# Output of a DFT surrogate for possibly hypothetical materials

With ML-r²SCAN with HSE06 band edges, we obtain for CaSn3 on Ge(001) (remark: this method failed a lab check) an electron Schottky barrier of 0.34 eV.
With ML-r²SCAN with HSE06 band edges, we obtain for a film of ZrNi₂Si₂ on β-Ga₂O₃(001) (remark: this method failed a lab check) an electron Schottky barrier of 0.18 eV.
Calculations on a film of Zr₂Ag on SiGe(110) with ML-r²SCAN with HSE06 band edges (remark: this method failed a lab check) yield an electron Schottky barrier of 0.58 eV.
Calculations on PdCoO2 on diamond(001) with ML-r²SCAN with HSE06 band edges (remark: this method failed a lab check) yield an electron Schottky barrier of 3.54 eV.
With ML-r²SCAN with HSE06 band edges, we obtain for LaRh2 on 3C-SiC(001) (remark: this method failed a lab check) an electron Schottky barrier of 0.70 eV.
With ML-r²SCAN with HSE06 band edges, we obtain for a film of ScAs on AlN(101̄0) (remark: this method failed a lab check) an electron Schottky barrier of 2.54 eV.
Calculations on a film of Hf₂Pd on diamond(111) with ML-r²SCAN with HSE06 band edges (remark: this method failed a lab check) yield an electron Schottky barrier of 4.07 eV.
Calculations on a film of Mg₂Cu on Ge(100) with ML-r²SCAN with HSE06 band edges (remark: this method failed a lab check) yield an electron Schottky barrier of 0.44 eV.